# Values estimated by a neural network

crystal & space group & case & functional & ΔE$_f$ [eV] \\
\hline
WSiC2 & P63/mmc & neutral Si vacancy, Si-rich & ML-r²SCAN & 0.49 \\
K3Sc4Ti3V5O26 & P3 & neutral Ti vacancy, Ti-rich & ML-r²SCAN & 13.99 \\
MnCo$_5$Al$_6$ & Cmmm, orthorhombic & neutral Mn vacancy defect, Mn-rich growth conditions & ML-r²SCAN & 0.65 \\
Rb3Y2(AsO4)3 & C2 & neutral Rb vacancy, Rb-rich & ML-r2SCAN+U & 5.33 \\
Li$_2$Sr$_3$ & P4$_2$/mnm, tetragonal & neutral Sr vacancy defect, Sr-rich growth conditions & ML-r²SCAN & 0.94 \\
Ba$_4$Ag$_2$O & P2$_1$/m, monoclinic & neutral Ba vacancy defect, Ba-rich growth conditions & ML-r²SCAN & 1.37 \\
Rb2HfTe3 & Cmcm & neutral Te vacancy, Te-rich & ML-r2SCAN+rVV10 & 3.30 \\
C$_{10}$H$_{12}$Br$_4$N$_2$Pb & C2/m, monoclinic & neutral N vacancy defect, N-rich growth conditions & ML-r²SCAN & 2.41 \\
Ac$_3$LaSi$_3$GeW$_2$ & Amm2, orthorhombic & neutral Si vacancy defect, Si-rich growth conditions & ML-r²SCAN & 2.59 \\
Zr$_2$BC & Cmcm, orthorhombic & neutral Zr vacancy defect, Zr-rich growth conditions & ML-r²SCAN & 5.42 \\
lithium metaborate (LiBO$_2$) & Pca2$_1$, orthorhombic & neutral Li vacancy defect, Li-rich growth conditions & ML-r2SCAN+U & 6.12 \\
SrPd$_3$Ga$_2$ & P6/mmm, hexagonal & neutral Sr vacancy defect, Sr-rich growth conditions & ML-r²SCAN & 3.03 \\